# Machine-learning estimates for real and hypothetical materials (not simulated directly)

[ML-r2SCAN meta-GGA] Ti (space group P63/mmc), dilute Si solute: heat of solution from its element = -1.37 eV
[ML-r2SCAN meta-GGA] Y4NS (space group P2/m), neutral Y vacancy (V_Y), yttrium chemical potential at its upper limit: formation energy = 2.19 eV
[an ML model of a dielectric-dependent hybrid + spin-orbit coupling] Sr0.5Pb0.5Sn0.5Ti0.5O3/Bi0.5La0.5ScO3 interface on a (001) K0.5Ag0.5NbO3 substrate (remark: this method failed a lab check): hole barrier from the first layer into the second = -0.16 eV
[ML-HSE06 + spin-orbit coupling] Cd0.9375Zn0.0625Se/Al0.9375In0.0625Sb interface on a (001) InAs substrate (remark: this method failed a lab check): hole barrier from the first layer into the second = -1.22 eV
[ML-r2SCAN+rVV10] hexagonal InN (11-20) on orthorhombic Na2S5 (110) (remark: this method failed a lab check): work of separation = 0.68 J/m²
[ML-r2SCAN meta-GGA] intermetallic Yb3Pt2Ru3(0 4 1) slab (space group Cmcm): work function = 3.13 eV
[ML-HSE06 hybrid DFT] gallium aluminum nitride Ga3AlN4 (space group P-43m), Mg substituting for Ga (Mg_Ga) (remark: further charges may be stable): transition level above valence band (0/-1) = 0.42 eV
[ML-r2SCAN meta-GGA] lanthanum copper silicide LaCu2Si2 (space group I4/mmm): plasma frequency = 4.93 eV
[ML-r2SCAN meta-GGA] intermetallic Hf5Ga3Ni(10-12) slab (space group P63/mcm): surface energy = 1.96 J/m²
[ML-r2SCAN+rVV10] intermetallic LaTiBi(1 5 0) slab (space group Cmcm): surface energy = 1.06 J/m²
[ML-r2SCAN+rVV10 with HSE06 band edges] tetragonal TiAl (110)/orthorhombic BiF3 (101) Schottky contact (remark: this method failed a lab check): electron barrier = 1.42 eV
[ML-r2SCAN with HSE06 band edges] dicalcium silicide (space group Pnma), Mg substituting for Ca (Mg_Ca), in the growth regime where the defect forms most readily (remark: further charges may be stable): formation energy with Fermi level in mid gap = 0.25 eV